Estimates, from a fitted model

Columns: ML-estimated thermal conductivity k [W/m·K]; ML-estimated Debye temperature Θ_D [kelvins]; ML-estimated shear modulus [GPa]; ML-estimated Young's modulus [GPa]
NaDyMgWO6 2.45 440 70 180
K6InBr3Cl6 0.75 170 7.5 19
CrAgTe2 0.64 140 18.1 48
Bi1.9Cu0.1Se3 0.74 160 17.2 44
MoSe0.87Te1.13 14.1 230 31.3 76
LaPdSeO 3.14 250 35.2 90
Ba4Nd6O13 1.48 330 47.3 120
RuAu6Ge6 8.7 190 29.6 80